Estimates, from a fitted model

# ML-estimated volume per atom V₀ [Å^3]; ML-estimated total thermal conductivity [W/m·K]; ML-estimated formation enthalpy [eV/atom]
Mo<sub>8</sub>H<sub>2</sub>Cl<sub>2</sub>O<sub>3</sub> | 13.20, 9.7, -0.67
Nb<sub>5</sub>Sn<sub>4</sub> | 19.74, 6.4, -0.26
NaVF<sub>3</sub> | 12.29, 2.50, -3.02
GeTeMo3S7I10 | 33.2, 0.75, -0.35
LiGaSiSe<sub>4</sub> | 23.9, 1.92, -0.85
tetragonal Ca<sub>2</sub>NiCu<sub>2</sub>S<sub>2</sub>O<sub>2</sub> (I4/mmm) | 14.38, 2.37, -1.60
GdMn<sub>5</sub>CrGe<sub>6</sub> | 14.90, 3.73, -0.30
NaCdW<sub>2</sub>S<sub>3</sub>Cl<sub>9</sub> | 26.2, 0.74, -1.06